Approximate values from a learned model for materials that may not exist

Formula; Method; Conduction offset (film less substrate) [eV]
cubic lead telluride (111) on anti-K2NiF4-type Ca4Bi2O(001); ML-r²SCAN+rVV10 with HSE06 band edges; -1.19
rhombohedral SrZrN2(10-14) on monoclinic Ba2ZnO3(001); ML-r²SCAN+rVV10 with HSE06 band edges; -1.13
orthorhombic germanium monosulfide (001) on cubic lead sulfide (111); ML-r²SCAN+rVV10 with HSE06 band edges; 0.38
rhombohedral nickel titanate (0001) on orthorhombic Ca3GeO(121), lattice match 2; ML-r²SCAN+rVV10 with HSE06 band edges; -0.21